Calculated results with some random noise added

Crystal & Space group & Case & Functional & Remark & Result \\
\hline
wurtzite AlN & P6$_3$mc, #186 & Zr–Y complex (ZrAl–YAl) & approximate DFT-HSE06 & - & binding energy (positive if they attract) (Y_Al(0) + Zr_Al(+1) → Y_Al–Zr_Al(+1)) -0.04 eV \\
InGaZnO4 & P2/m & N on O's site next to Zn on Ga's site, an ordered alloy & approximate DFT-HSE06 & the host may rearrange around N_O–Zn_Ga(+2) & transition level above valence band (+2/-1) 1.79 eV \\
beta-Si$_3$N$_4$ & - & O–Mg complex (ON–MgSi) & approximate DFT-HSE06 & the host may rearrange around Mg_Si–O_N(-3); the host may rearrange around O_N(-1) & binding energy (positive if they attract) (Mg_Si(-2) + O_N(-1) → Mg_Si–O_N(-3)) -0.9 eV \\
monoclinic HfO$_2$ & - & H–Nb complex (H$_\text{i}$–Nb$_\text{Hf}$) & approximate DFT-HSE06 & - & transition level below conduction band (+2/+1) 2.74 eV \\
low quartz (SiO$_2$) & - & Li–Al complex (Li$_\text{i}$–Al$_\text{Si}$) & approximate DFT-HSE06 & - & binding energy (positive if they attract) (Al_Si(0) + Li_i(+1) → Al_Si–Li_i(+1)) 0.01 eV \\
alpha-SnO & P4/nmm & vacancy of Sn next to a vacancy of Sn & approximate DFT-HSE06 & the host may rearrange around v_Sn–v_Sn(-2); v_Sn–v_Sn(-4) may not be converged & transition level above valence band (-2/-4) 0.62 eV \\
zincblende InP & F$\bar{4}$3m, #216 & O–N complex (OP–NP) & approximate DFT-HSE06 & - & binding energy (positive if they attract) (N_P(0) + O_P(0) → N_P–O_P(0)) -0.2 eV \\
cubic Y$_2$O$_3$ & - & Si–N complex (SiY–NO) & approximate DFT-HSE06 & N_O–Si_Y(+5) has rearranged away from the named sites; N_O–Si_Y(+5) may not be converged & transition level above valence band (+5/+4) 0.67 eV \\
wurtzite ZnO & P6$_3$mc, #186 & N–Li complex (NO–LiZn) & approximate DFT-HSE06 & the host may rearrange around Li_Zn–N_O(+2); Li_Zn probably holds its hole too weakly here; the host may rearrange around N_O(+3) & binding energy (positive if they attract) (Li_Zn(-1) + N_O(+3) → Li_Zn–N_O(+2)) 2.59 eV \\
wurtzite GaN & P6$_3$mc, #186 & F–Si complex (F$_\text{i}$–Si$_\text{Ga}$) & approximate DFT-HSE06 & F_i can rearrange into a lower defect & binding energy (positive if they attract) (Si_Ga(+1) + F_i(-1) → Si_Ga–F_i(0)) 0.56 eV \\
cubic BAs & F-43m & As on B's site next to As on B's site & approximate DFT-HSE06 & - & binding energy (positive if they attract) (As_B(0) + As_B(0) → As_B–As_B(0)) 0.73 eV \\
θ-Al$_2$O$_3$ & - & Ni$_\text{i}$ diffusion, q=+2, unpaired electrons: 2 & approximate DFT-r2SCAN & - & migration barrier (along [0 1 0]) 1.06 eV \\
A-La$_2$O$_3$ & - & O–Zr complex (O$_\text{i}$–Zr$_\text{La}$) & approximate DFT-HSE06 & the host may rearrange around O_i(+2) & binding energy (positive if they attract) (Fermi level at the host's own trapped hole's level) -0.47 eV \\
zircon-type ZrSiO$_4$ & - & Fe$_\text{i}$ diffusion, q=0, unpaired electrons: 2 & approximate DFT-r2SCAN & - & migration barrier (along [0 0 1]) 0.6 eV \\
rutile TiO$_2$ & - & Ca$_\text{i}$ diffusion, q=+2 & approximate DFT-r2SCAN & The test that the top is a first-order saddle didn't settle & migration barrier (along [0 0 1]) 0.91 eV \\
rhombohedral LiTaO$_3$ & - & interstitial vanadium diffusion, q=+2, unpaired electrons: 3 & approximate DFT-r2SCAN & - & migration barrier (in all three dimensions) 2.86 eV \\
Si-I & - & Pt–C complex (PtSi–CSi) & approximate DFT-HSE06 & - & binding energy (positive if they attract) (between neutral defects) 0.5 eV \\
zinc-blende GaAs & F-43m & In on Ga's site next to Sn on Ga's site & approximate DFT-HSE06 & - & binding energy (positive if they attract) (In_Ga(0) + Sn_Ga(+1) → In_Ga–Sn_Ga(+1)) 0.58 eV \\
bcc Mo & - & migration of the Zr$_\text{Mo}$–V$_\text{Mo}$ pair & approximate DFT-r2SCAN & - & migration barrier (in all three dimensions) 1.38 eV \\
GeO2 & P42/mnm & vanadium migration by the interstitial mechanism, rutile, charge +2, unpaired electrons: 3 & approximate DFT-r2SCAN & - & migration barrier (along [0 0 1]) 1.33 eV \\
hexagonal BN & - & vacancy–C complex (VN–CN) & approximate DFT-HSE06 & - & binding energy (positive if they attract) (C_N(0) + v_N(+1) → C_N–v_N(+1)) 0.13 eV \\
bixbyite In$_2$O$_3$ & - & Mo–C complex (MoIn–CO) & approximate DFT-HSE06 & C_O(+6) may not be converged; a level of C_O–Mo_In may be missing & binding energy (positive if they attract) (Fermi level at mid-gap) -2.57 eV \\
monoclinic HfZrO$_4$ & Pc, #7 & Ta–Sc complex (TaHf–ScHf), an ordered alloy & approximate DFT-HSE06 & the host may rearrange around Sc_Hf(+1) & binding energy (positive if they attract) (Fermi level at the host's own trapped hole's level) 0.18 eV \\
cassiterite (SnO$_2$) & - & vacancy–Nb complex (VO–NbSn) & approximate DFT-HSE06 & - & binding energy (positive if they attract) (Nb_Sn(+1) + v_O(+2) → Nb_Sn–v_O(+3)) -0.95 eV \\